# ML estimates for known or invented materials (not simulated directly)

At the ML-r2SCAN level, Pa₂AuAl₃(20-21) (space group P6₃/mmc) shows a scalar surface stress ½ Tr f (positive if tensile) of 1.66 N/m.
At the ML-r2SCAN level, Tm(SeO₃)F (space group P2₁/c) shows a modulus of elasticity of 123 GPa.
At the ML-r2SCAN level, CaTa₂O₃(PO₄)₂ (space group C2/c) (calculated at 300 K) shows a CV of 2.17 MJ/(m³ K).
According to ML-r2SCAN and r2SCAN+rVV10, Hg3Al2Se6 (space group R3) has an optical anisotropy Δn of 0.074.
At the ML-r2SCAN and HSE06 level, La₃NiGaS₇ (space group P6₃) shows an αe of 42.4 Å³ per formula unit.
At the ML-r2SCAN level, La6In2Ge3Te18Pd3 (space group I4/mmm) shows an atomization energy per atom of 3.91 eV per atom.
At the ML-r2SCAN level, BaMnRuAs₂ (space group I-4m2) shows a Fermi-surface rms average of vF of 3.70 ×10⁵ m/s.
According to ML-r2SCAN, HfNiZn (space group Immm) has a plasmonic quality factor −ε1/ε2 at 633 nm of 0.12.
At the ML-r2SCAN level, LiZnH₃ (space group Cmcm) shows a maximum phonon gap of 470 cm⁻¹.
According to ML-r2SCAN, Ca₅Ru₄Cu (space group P4/mmm) has a modulus of elasticity of 70 GPa.
According to ML-r2SCAN+rVV10, K2SiTe5 (space group P-1) has a calculated density of 4.18 g/cm³.
According to ML-r2SCAN+rVV10, H₁₁Pb₂C₃₁Cl₂O₁₂F₂₀ (space group P-1) has a calculated density of 2.70 g/cm³.